Machine-learning estimates, not calculations

{"compound": "wurtzite GaN", "system": "Lu substituting for Ga next to P substituting for N", "method": "ML-estimated HSE06", "binding energy for all-neutral constituents [eV]": -0.41}
{"compound": "baddeleyite-type HfO2", "system": "1NN complex of Ti on the Hf sublattice with Nb at a site normally held by Hf", "method": "ML-predicted HSE06", "stabilization energy of the pair in Nb_Hf(+1) + Ti_Hf(0) → Nb_Hf–Ti_Hf(+1) [eV]": 0.08}
{"compound": "4H-SiC", "space_group": "P63mc, #186", "system": "vanadium on the silicon site neighboring the manganese interstitial", "method": "estimated HSE", "complex binding energy (neutral pair from neutral constituents, > 0 is attractive) [eV]": 1.76}
{"compound": "θ-Al2O3", "system": "Ga_Al-Li_Al pair", "method": "ML-HSE06", "binding energy when E_F lies at mid-gap [eV]": -0.02}